- β-Al0.5Ga1.5O3/β-Al0.75In0.25GaO3 on β-Al1.5Ga0.5O3(−201): an ML model of a dielectric-dependent hybrid + spin-orbit coupling (remark: this method failed a lab check) ΔEc (β-Al0.75In0.25GaO3 relative to β-Al0.5Ga1.5O3) 0.1 eV
- β-In0.25Ga1.75O3/β-AlIn0.5Ga0.5O3 on β-Al0.75Ga1.25O3(−201): an ML model of a dielectric-dependent hybrid + spin-orbit coupling (remark: this method failed a lab check) ΔEc (β-AlIn0.5Ga0.5O3 relative to β-In0.25Ga1.75O3) 0.3 eV